A fitted model's guesses for known or invented materials (not first-principles results)

At the ML-r²SCAN level, the (010) surface of Te2SO3 (Pmn21) (from the bulk band edges) shows an ionization potential (IP) of 6.44 eV. At the ML-HSE06 level, the Zr₃Sn₄OF₂₀ (111) surface (Fm3̄m, no. 225) (from the bulk band edges) shows an ionization potential (IP) of 7.69 eV. At the ML-HSE06 level, the (100) surface of KTl2PaS4 (P2/m) (from the bulk band edges) shows an ionization potential (IP) of 4.46 eV. According to ML-HSE06, the (100) facet of disilver sulfide (Ag₂S) (Pn3̄m, no. 224) (from the bulk band edges) has an ionization potential (IP) of 6.41 eV. At the ML-HSE06 level, the (100) surface of CaMn2O(OH)6·2H2O (P-1) (from the bulk band edges) shows an ionization potential (IP) of 6.40 eV. At the ML-r2SCAN+rVV10 level, the C₈H₈NiBr₄O₂S₂ (001) surface (P2₁/c, no. 14) (from the bulk band edges) shows an ionization potential (IP) of 5.70 eV. According to ML-r²SCAN, the Sr₅In₂P₆ (111) surface (Pbam, no. 55) (from the bulk band edges) has an ionization potential (IP) of 3.12 eV. At the ML-r²SCAN level, the HgZn₄BeTe₆ (201) surface (P4̄2₁m, no. 113) (from the bulk band edges) shows an ionization potential (IP) of 5.28 eV. At the ML-HSE06 level, the (011̄2) facet of yttrium sesquioxide (Y₂O₃) (R3̄, no. 148) (from the bulk band edges) shows an ionization potential (IP) of 5.88 eV. At the ML-r2SCAN+rVV10 level, the (10-14) surface of C6PF15 (R-3) (from the bulk band edges) shows an ionization potential (IP) of 7.75 eV. According to ML-r2SCAN+rVV10, the MgZn₂Cd₂S₅ (1110) surface (I4̄m2, no. 119) (from the bulk band edges) has an ionization potential (IP) of 6.34 eV. At the ML-r2SCAN+rVV10 level, the Na₂SnGeTe₄ (110) surface (Fmm2, no. 42) (from the bulk band edges) shows an ionization potential (IP) of 4.60 eV. According to ML-HSE06, the (010) surface of UO(AsO4) (C2/c) (from the bulk band edges) has an ionization potential (IP) of 7.56 eV. According to ML-HSE06, the CaNiSnO₄ (101) surface (Imma, no. 74) (from the bulk band edges) has an ionization potential (IP) of 3.96 eV. According to ML-r²SCAN, the EuAu₂O₄ (101) surface (I4₁/a, no. 88) (from the bulk band edges) has an ionization potential (IP) of 5.17 eV. According to ML-r2SCAN+rVV10, the AgBSe₂ (110) surface (C2/c, no. 15) (from the bulk band edges) has an ionization potential (IP) of 5.11 eV.